# Machine-learning estimates for known or invented materials (not first-principles results)

We ran ML-DFT (r2SCAN) on Sr9C [Cmcm] and found that its atomization energy per atom is 2.3 eV atom⁻¹.
When SrCaMg2AgSn [P21/c] is calculated with ML-DFT (r2SCAN), the atomization energy per atom is 2.6 eV atom⁻¹.
We ran ML-DFT (r2SCAN) on TlSc3Se6 [No. 12] and found that its atomization energy per atom is 4.5 eV atom⁻¹.
We ran ML-DFT (r2SCAN) on Zr3Cu2Mg9 [Immm] and found that its atomization energy per atom is 2.9 eV atom⁻¹.
When YScZn2 [No. 225] is calculated with ML-DFT (r2SCAN), the atomization energy per atom is 3.1 eV atom⁻¹.
When Ca7Al25ZnCu8Au28 [Fdd2] is calculated with ML-DFT (r2SCAN), the atomization energy per atom is 3.9 eV atom⁻¹.
We ran ML-DFT (r2SCAN) on Sr2Al2Cd3Cu2O10 [No. 71] and found that its atomization energy per atom is 4.7 eV atom⁻¹.
We ran ML-DFT (r2SCAN) on Sr2PtZn2As3 [No. 187] and found that its atomization energy per atom is 3.4 eV atom⁻¹.